Surrogate-model predictions

rutile SnO2 in P42/mnm, complex of one Cr atom in an interstitial position and one I atom in place of a host O atom at nearest-neighbour separation by ML-predicted HSE06 → reaction energy gain for I_O(+1) + Cr_i(+3) → I_O–Cr_i(+4) -1.09 eV
hexagonal La2O3, Zr_La substitution beside K on the La site by estimated HSE06 → energy released by the reaction K_La(-2) + Zr_La(0) → K_La–Zr_La(-2) 0.34 eV
4H-SiC, complex of an In atom occupying a C site and Li at a Si site by estimated HSE06 → charge-conserving binding energy for In_C(+2) + Li_Si(0) → In_C–Li_Si(+2) 3.78 eV
2H-WSe2, As substituting for W next to one Fe atom in place of a host W atom by ML-estimated HSE06 → complex binding energy for total charge 0 0.04 eV
polar orthorhombic HfO2 in Pca21, Lu on Hf's site next to a vacancy of Hf by ML-predicted HSE06 → binding energy (positive if they attract) (between neutral defects) 0.83 eV
cubic Sc2O3 in Ia-3, Mo at a site normally held by Sc and a vacancy left by a missing O atom side by side by estimated HSE06 → binding energy for all-neutral constituents 0.99 eV
cubic BN, W on the B sublattice and an extra F atom between lattice sites on neighbouring sites by ML-HSE06 → complex binding energy with E_F at the conduction band's bottom 0.73 eV
zinc-blende GaAs, nearest-neighbour pair of the Sb-on-Ga substitution and substitutional Be on the Ga site by ML-predicted HSE06 → pair binding energy at total charge +1 0.56 eV
C in Fd-3m, S in place of one C atom next to an extra, interstitial Li atom by surrogate HSE06 → binding energy (positive if they attract) (S_C(+1) + Li_i(+1) → S_C–Li_i(+2)) -0.36 eV
anatase TiO2, single Be atom replacing Ti directly beside Fe at an interstitial site by ML-HSE06 → binding energy (positive if they attract) (Fermi level at the conduction band's bottom) 0.81 eV
bixbyite In2O3, potassium atom at an interstitial site beside boron replacing an indium atom by ML-predicted HSE06 → Fermi-level-dependent binding energy at mid-gap 0.54 eV
α-Ge, boron in place of one germanium atom paired with a Zn_Ge substitution by ML-HSE06 → binding energy, neutral complex from neutral partners -0.6 eV
bulk 2H-MoS2, complex of a Re_Mo substitution and a Sc_Mo substitution by estimated HSE06 → pair binding energy (Re_Mo(+1) + Sc_Mo(-1) → Re_Mo–Sc_Mo(0)) 0.48 eV
CaF2 in Fm-3m, nearest-neighbour pair of a single Al atom replacing Ca and C occupying one Ca site by ML-estimated HSE06 → binding energy, neutral complex from neutral partners 2.67 eV
orthorhombic Si2N2O, Ge_Si substitution next to Zr substituting for Si by ML-estimated HSE06 → complex binding energy for total charge 0 0.06 eV
monoclinic ZrO2, Ag on Zr's site next to Ga on Zr's site by estimated HSE06 → binding energy of the -4 complex -0.17 eV